Q: What does ML-r²SCAN+rVV10 give for Cs22Re7PdI6Br42 (space group R-3)?
A: The hole effective mass m<sub>p</sub>* is 20 m_0.

Task: estimate the ML-r²SCAN+rVV10 result for cubic YBr<sub>3</sub> (space group #230).
Answer: hole effective mass m<sub>p</sub>* 1.4 m_0